monoclinic Cs2Zn(SO4)2 (space group #14) was studied in ML-r²SCAN, where its electron effective mass equals 0.55 electron masses.
orthorhombic Sc2US5 (space group #62) was studied in ML-r²SCAN, where its electron effective mass equals 2.25 electron masses.
In5Si3Sn2F15 (space group P21/m) was studied in ML-r²SCAN+rVV10, where its electron effective mass equals 0.74 electron masses.
rhombohedral Lu(OH)3 (space group #148) was studied in ML-r²SCAN, where its electron effective mass equals 0.47 electron masses.
tetragonal Rb4VSe4 (space group #137) was studied in ML-r²SCAN+rVV10, where its electron effective mass equals 5.9 electron masses.
Li2Mg3TiO6 (space group C2/m) was studied in ML-r²SCAN, where its electron effective mass equals 2.70 electron masses.
Within ML-r²SCAN, RbHf2Sb3O12 (space group Pmc21) is found to have an electron effective mass of 0.46 electron masses.
orthorhombic BaMgS2 (space group #62) was studied in ML-r²SCAN+rVV10, where its electron effective mass equals 0.53 electron masses.
Within ML-r²SCAN+rVV10, triclinic Rb2Li2ThSe4 (space group #1) is found to have an electron effective mass of 1.20 electron masses.
Within ML-r²SCAN, monoclinic Ag2ZrTe2S (space group #12) is found to have an electron effective mass of 1.06 electron masses.
Within ML-r²SCAN+rVV10, trigonal Bi4GeSe7 (space group #164) is found to have an electron effective mass of 0.214 electron masses.
Within ML-r²SCAN+U, MnFeF5 (space group Cmcm) is found to have an electron effective mass of 16.4 electron masses.
triclinic Al2GaSiAg3O8 (space group #2) was studied in ML-HSE06 with spin-orbit coupling where it matters, over all directions, where its electron effective mass equals 0.46 electron masses.
Within ML-r²SCAN, Lu12AlZr10O38(PO4) (space group Cm) is found to have an electron effective mass of 3.2 electron masses.
Ba2PbTeO6 (space group C2/m) was studied in ML-r²SCAN, where its electron effective mass equals 0.45 electron masses.
Ca3C3I2 (space group Cmcm) was studied in ML-r²SCAN, where its electron effective mass equals 0.65 electron masses.
Within ML-r²SCAN+rVV10, KRbI2 (space group R-3m) is found to have an electron effective mass of 0.34 electron masses.
Ru2(SO4)3 (space group P21/c) was studied in ML-r²SCAN, where its electron effective mass equals 9.9 electron masses.
triclinic Bi8Br3ClO10 (space group #2) was studied in ML-r²SCAN, where its electron effective mass equals 0.57 electron masses.
triclinic Tl2SnS2Se (space group #2) was studied in ML-r²SCAN+rVV10, where its electron effective mass equals 0.55 electron masses.
monoclinic CaLaO2Cl (space group #11) was studied in ML-r²SCAN+rVV10, where its electron effective mass equals 0.87 electron masses.
Within ML-r²SCAN, BeTaBO5 (space group P4/nmm) is found to have an electron effective mass of 1.25 electron masses.
Within ML-r²SCAN, orthorhombic Tb2TiO5 is found to have an electron effective mass of 2.70 electron masses.
hexagonal MnAs2O6 (space group #193) was studied in ML-r²SCAN, where its electron effective mass equals 0.38 electron masses.